Estimated by a model fitted to DFT

YSi(010) grown on CuGaSe₂(110)
functional: estimated r²SCAN+rVV10
remark: this method failed a lab check: work of separation
work of separation: 1.5 J/m^2

Zr₅Si₃(101̄0) grown on BiFeO₃(112̄0)
functional: estimated r²SCAN+rVV10
remark: this method failed a lab check: work of separation
work of separation: 4.7 J/m^2

TiNiSn(110) grown on cubic LaAlO₃(110)
functional: estimated r²SCAN+rVV10
work of separation: 2 J/m^2

Pm-3m TiRu(100) on I4/mmm Na2HgO2(001)
functional: estimated r²SCAN+rVV10
remark: this method failed a lab check: work of separation
work of separation: 4.3 J/m^2

Ca₃PN(100) grown on PbTe(100)
functional: estimated r²SCAN+rVV10
work of separation: 1.1 J/m^2

P42/mnm MoO2(101) on I-42d CdSnAs2(101)
functional: estimated r²SCAN+rVV10
remark: this method failed a lab check: work of separation
work of separation: 0.7 J/m^2

MoC(101̄0) grown on Rh₂P(111)
functional: estimated r²SCAN+rVV10
work of separation: 3.9 J/m^2

Pt(111) on MoN(10−11) (δ-MoN structure)
functional: estimated r²SCAN+rVV10
remark: this method has passed no lab check, and failed one on pairs that react
work of separation: 3.7 J/m^2

Ag(110) grown on Ti₃Al(202̄1)
functional: estimated r²SCAN+rVV10
work of separation: 2.7 J/m^2

In(001) grown on BaPd(010)
functional: estimated r²SCAN+rVV10
work of separation: 1.3 J/m^2

Ni₂Si(101)/Ga(010) interface
functional: estimated r²SCAN+rVV10
remark: this method has passed no lab check, and failed one on pairs that react
work of separation: 2.7 J/m^2

Im-3m V(100) on I4/mmm La2BiO2(101)
functional: estimated r²SCAN+rVV10
work of separation: 2.2 J/m^2

PdGa(100) grown on LuMg(100)
functional: estimated r²SCAN+rVV10
work of separation: 3 J/m^2

SrSnO₃(101) grown on cubic CdS(100)
functional: estimated r²SCAN+rVV10
work of separation: 1.4 J/m^2

Pnma IrGe(101) on P6/mmm YSi2(11-20)
functional: estimated r²SCAN+rVV10
work of separation: 2.5 J/m^2

YPt₃(110) grown on Sr₂SnS₄(010)
functional: estimated r²SCAN+rVV10
remark: this method failed a lab check: work of separation
work of separation: 1.7 J/m^2

Pmc21 AlInN2(010) [wurtzite (10-10)] on R-3c IrF3(01-12)
functional: estimated r²SCAN+rVV10
work of separation: 1.7 J/m^2

NaCl(100) grown on TiO₂(100) [P4₂/mnm]
functional: estimated r²SCAN+rVV10
work of separation: 0.2 J/m^2

Zr(0001) on Sn-ended Ti2SnC(0001) (211 MAX structure)
functional: estimated r²SCAN+rVV10
remark: this method has passed no lab check, and failed one on pairs that react
work of separation: 3.4 J/m^2

ZrMo₂(111) grown on GaP(110)
functional: estimated r²SCAN+rVV10
remark: this method failed a lab check: work of separation
work of separation: 3.2 J/m^2

Pt₃Ge₂(100) grown on CaWO₄(112)
functional: estimated r²SCAN+rVV10
remark: this method failed a lab check: work of separation
work of separation: 0.8 J/m^2

Pm-3m TmMg(100) on Im-3m Li(110)
functional: estimated r²SCAN+rVV10
work of separation: 1.5 J/m^2

P63/mmc Os(0001) on R-3m Ba3V2O8(01-12)
functional: estimated r²SCAN+rVV10
remark: this method failed a lab check: work of separation
work of separation: 0.9 J/m^2

NiMnSb(100) grown on Pd₃Sn(111)
functional: estimated r²SCAN+rVV10
work of separation: 2.8 J/m^2